# Learned estimates of DFT results for real and hypothetical materials (not first-principles results)

Within ML-r2SCAN, Mo2N on AlN (000-1) is found to have an interface energy of 1.75 J/m^2.

NbRh3 on BP (001) was studied in ML-r2SCAN, where its interface energy equals 1.23 J/m^2.